Estimates, from a fitted model

# ML-estimated highest optical phonon frequency [wavenumbers]; ML-estimated thermal conductivity [W/(m K)]; ML-estimated bulk modulus B [GPa]; ML-estimated θ_D [kelvins]
KHf3Cl13 is 369, 1.05, 13.4, 155
Sr2NiSeO6 is 780, 2.51, 133, 390
NiIn2Te4 (P-3m1, #164) is 218, 1.65, 28.7, 163
CsLi0.072Tl0.828Cl3 (Fm-3m) is 307, 0.469, 16.9, 137
Ca2CrClO3 is 679, 3.55, 89, 451
W1.2Sn0.8CCl8 is 969, 1.07, 11.7, 147
Ca3AlP3 is 409, 2.54, 57, 404
Al2CoMg2O6 is 761, 5.5, 172, 727
Na2MgI4 is 224, 0.65, 16.5, 153
HfN0.98P0.02Cl is 647, 6.3, 51, 261
Tm3V3Sn2Te6O28 is 892, 1.42, 62, 340
Ca3PBr3 is 253, 2.10, 34.4, 280
KTe3InO8 is 768, 1.34, 33.3, 240
HgC2Sb2 is 998, 8.0, 33.6, 185
WC0.997Ge0.01 is 659, 121, 399, 654
CsDyS5 is 487, 1.04, 25.7, 203
Eu3Ni13Ir4 is 293, 22.4, 165, 317
Cs2CdBi2O5 is 586, 0.87, 33.9, 177
InSrO3 is 652, 3.43, 132, 397
K2Ba(CO3)2 is 1384, 1.36, 37.5, 279
La2K0.7Ni0.3O4 (I4/mmm, #139) is 654, 1.69, 96, 352
GdHo2Mn2B34 is 1180, 21.7, 195, 831
BeFeAs0.6Sb0.4 is 534, 9.0, 106, 368
Mg2CrTeO6 is 781, 3.86, 161, 617
AgAs2SnS6 is 386, 1.01, 30.1, 219
MnNb2F12 (P-1) is 735, 1.22, 17.1, 243
BeSiP2 is 613, 65, 105, 657
K2NaEr0.99Hg0.01Cl6 is 291, 1.01, 20.0, 214
Co0.31Zn0.69O (Fm-3m, #225) is 487, 5.4, 174, 476
LiNiP is 448, 17.5, 94, 412
VYb2 is 195, 2.37, 34.9, 159
CoP3S6 is 578, 4.31, 24.6, 246